Please note that all values here are machine-learned estimates of the indicated method's results, not actual calculations or measurements. Some random noise has been added.

For the defect-pair binding energy (all species neutral, positive for attraction) of silicon containing Ba on a host lattice site and Ag on the Si sublattice as nearest neighbours, surrogate HSE06 yields 1.58 eV.
Note on a single Cu atom replacing Ge and a single Hf interstitial side by side in SiGe, ordered as zinc blende (the real alloy is random) (remark: all defects neutral): pairwise binding energy with surrogate HSE06 is about 2.3 eV.
Going by surrogate HSE06, the defect-pair binding energy for silicon containing Cr substituting for Si and one C atom in place of a host Si atom as nearest neighbours (remark: all defects neutral) should be 1.0 eV.
In surrogate HSE06, the neutral-interstitial binding energy associated with a vacant site bordered by two Si in substitutional positions in Ge (Fd-3m) with one H atom in an interstitial position attached is 2.13 eV.
The sequential binding energy (energy with which the preformed neutral cluster holds one further neutral interstitial) for the defect in Si made by adding the Co interstitial to a cluster of two B substituted next to a vacancy, according to surrogate HSE06, is 3.29 eV.
Based on surrogate HSE06, the pair binding energy for germanium with an interstitial Al atom sitting right next to a single W atom replacing Ge (remark: all defects neutral) is estimated at 2.0 eV.
The binding energy (cost of moving the two defects far apart, all species neutral) for a single Nb atom replacing Si with Hf at a site normally held by Ge as its nearest neighbour in SiGe, ordered as zinc blende (the real alloy is random), according to surrogate HSE06, is 2.18 eV.
Modelling substitutional Se on the Si site with the Ba_Ge substitutional defect as its nearest neighbour in SiGe (F-43m) with surrogate HSE06, one finds that the neutral binding energy (referenced to the two isolated neutral defects, positive if pairing is favoured) is 3.1 eV.
